# Predictions of a model fitted to DFT (not calculations)

Cu(ClO3)2 (space group P21, no. 4), calculated at 300 K / ML-r²SCAN+U / lattice thermal conductivity without isotope scattering 1.18 W m-1 K-1
P (space group Pnnm, no. 58), calculated at 300 K / ML-r2SCAN / lattice thermal conductivity without isotope scattering 34 W m-1 K-1
SrY3ScTa6Te4Se12 (space group C2/c, no. 15) / ML-r²SCAN+rVV10 / isotope-pure κph at T = 300 K, averaged over directions (BTE, r2SCAN) 2.62 W m-1 K-1
Sr2Ca4WC3N10 (space group P21/c, no. 14), calculated at 300 K / ML-r2SCAN / lattice thermal conductivity without isotope scattering 1.54 W m-1 K-1